Surrogate-model predictions

Vacancy-mediated Lu_Si (V_Si partner) in C54 TiSi2 was studied in surrogate r2SCAN, where its long-range migration barrier equals 2.05 eV.